Estimates, from a fitted model

For each compound: ML-estimated formation enthalpy per atom [eV/atom]; ML-estimated Debye temperature [kelvin]; ML-estimated Young modulus [GPa]; ML-estimated incompressibility [GPa]; ML-estimated temperature of fusion [K]
Cs3Sb2Au2I6Cl9 | -0.96 112 15 12.6 543
CsAl3 | -0.10 263 51 32.6 958
Zr6Si2Ni | -0.69 362 180 121 2021
CeSeF | -3.23 296 110 86 1973
YP66 | -0.07 323 49 26.1 894
Zr3NO2F13 | -3.20 287 44 35.0 751
CoBrO (Pmmn) | -0.91 221 49 31.9 1036
Ta2Cu3O8 (C2/c) | -2.02 359 130 98 1690
Ni2As | -0.29 298 100 165 1278
FeS0.0963Se0.8667 | -0.38 217 55 38.2 1232
strontium borohydride | -0.36 368 31 24.8 724
cubic Zn2.73Ga0.0072B0.1728N2 (Ia-3) | -0.18 422 160 148 1506
V6S2Cl4 | -1.19 310 79 48.8 1413
B5HoMg3O20Ti4 | -3.11 660 210 153 1604
Ti3PrPt6 | -0.95 249 160 179 1891
Eu5Ir2 | -0.42 139 40 33.7 1142